Machine-learning estimates, not calculations

Calculations on the La_Ge–Fe_i center in hexagonal germanium oxide with ML-estimated HSE06 hybrid DFT (remark: shallow levels aren't counted) yield a transition level above valence band (+2/+1) of 0.56 eV. Calculations on the K_i–O_i center in m-hafnium dioxide with surrogate HSE06 hybrid DFT (remark: shallow levels aren't counted) yield a transition level above valence band (+2/+1) of 0.61 eV. Calculations on the F_C–F_C center in 4H-carborundum (P6_3mc) with ML-predicted HSE06 hybrid DFT (remark: shallow levels aren't counted) yield a transition level above valence band (+2/0) of 2.15 eV.